formula, space group, functional, estimated band gap [eV]
trigonal RbScW₂O₈, "P3̄m1, no. 164", ML-GW (G0W0@HSE06), 7.55